Estimates, from a fitted model

ML-estimated band gap [eV]:
Cs₂H₆Zr 3.93
BaNa₂S₄Te 2.22
K4S0.15Se14.85Zr3 1.86
B₂MoO₆ 3.35
BaGeHgS₄ 3.12
K0.6Na0.4NbSe2 1.02
P-3m1 Ce₁.₉Tb₀.₁O₃ 2.53
Br₃H₃NY 4.60
GdZnFeO4 2.33
CsAs3O5 3.78
SrEr2Se4 2.32
Mg₂Tl₀.₉₆B₀.₀₄N₂Br 2.33
Cu₁.₀₀₁Al₂.₁₉₃Ga₂.₁₉₃Se₈.₆₁₃ 2.15
LuH₅Se₁.₆Te₀.₄O₈ 4.62
F₂O₃SeV₂ 1.31
MgSe₁₂W₃Zr 0.99
BeN₂Sn 2.64
Rb₂Ca₂S₂.₃Se₀.₇O₁₂ 6.04
HgI₀.₅Cl₁.₅ 3.50
Ga₄LaRbS₈ 3.32
Al₁.₇₆Sb₀.₂₄Se₀.₁₅ 1.11
Al₀.₄Bi₁.₆Se₃ 0.64
Ba₂P₂Se₅ 2.02
H2C2S2O 2.69
Rb0.03Tl0.97Cl 3.37
HfS₁.₇Te₀.₃ 1.10
KSbTe₃ 0.82
B₀.₆Sc₀.₄As 0.67
RbLiTiF6 5.78
Ba₀.₀₆Li₀.₉₄GaO₂ 5.34
C2/m NOSe₂Tb₃ 2.24
Zn2SbH4F13 6.63